Approximate values from a learned model for known or invented materials:

According to ML-r2SCAN+rVV10, CaLa2Se4 (space group C2/m) has an estimated least direct gap slope with log volume of 2.05 eV.
According to ML-r2SCAN meta-GGA, Ag6Re3Cr2B4Se12S6 (space group C2/m) has a mean phonon frequency of 228 cm-1.